Surrogate-model predictions

{"compound": "w-AlN", "system": "nearest-neighbour pair of La at a site normally held by Al and the O_N substitutional defect", "method": "ML-predicted HSE06", "binding energy (positive if they attract) (between neutral defects) [eV]": 1.12}